Estimates for ideal, clean interfaces

YCuS2(100) covered by ZrRh3(100)
functional: ML-r2SCAN+rVV10
remark: this method failed a lab check: work of separation
ideal work of separation: 2.33 J m⁻²

titanium trialuminide (001) covered by IrGe(001)
functional: ML-r2SCAN+rVV10
ideal work of separation: 3.43 J m⁻²

MgAu(110) covered by V3Ge(110)
functional: ML-r2SCAN+rVV10
ideal work of separation: 2.89 J m⁻²

ilmenite-type calcium stannate (0001) covered by Zr3O(0001)
functional: ML-r2SCAN+rVV10
remark: this method failed a lab check: work of separation
ideal work of separation: 2.23 J m⁻²

P63/mcm Nb5N6(0001) on P63/mmc Na3Sb(10-10)
functional: ML-r2SCAN+rVV10
remark: this method failed a lab check: work of separation
ideal work of separation: 1.92 J m⁻²

lithium fluoride (100) covered by PtCoO2(0001)
functional: ML-r2SCAN+rVV10
remark: this method failed a lab check: work of separation
ideal work of separation: 0.98 J m⁻²

R-3m PtCoO2(01-12) on P-3m1 Co2AlSi2(0001)
functional: ML-r2SCAN+rVV10
ideal work of separation: 2.34 J m⁻²

PbTi3O7(001) covered by RbLaO2(0001)
functional: ML-r2SCAN+rVV10
ideal work of separation: 0.58 J m⁻²

Fm-3m Ac(111) on Pmmn Ag3Sn(100)
functional: ML-r2SCAN+rVV10
ideal work of separation: 1.93 J m⁻²

titanium diboride (10-11) covered by tantalum diboride (10-11)
functional: ML-r2SCAN+rVV10
ideal work of separation: 5.51 J m⁻²

aluminum tetraoxycarbide (110) covered by ditantalum nitride (0001)
functional: ML-r2SCAN+rVV10
remark: this method failed a lab check: work of separation
ideal work of separation: 1.93 J m⁻²

Gd3NbO7(100) covered by copper germanium sulfide (010)
functional: ML-r2SCAN+rVV10
ideal work of separation: 1.21 J m⁻²